Surrogate-model predictions

rutile germanium dioxide, interstitial S diffusion, neutral; surrogate DFT (r2SCAN); migration barrier: 0.96 eV